Estimated by a model fitted to DFT

crystal; system; theory; remark; result
monoclinic hafnium dioxide; complex formed by tungsten on the hafnium site and chromium in an interstitial position; surrogate HSE06 hybrid DFT; shallow levels aren't counted; trap depth Ec − Et (6+/5+) 4.96 eV
zircon-type hafnium orthosilicate; complex formed by rhenium on the hafnium site and hydrogen in an interstitial position; surrogate HSE06 hybrid DFT; shallow levels aren't counted; trap depth Ec − Et (2−/3−) 0.74 eV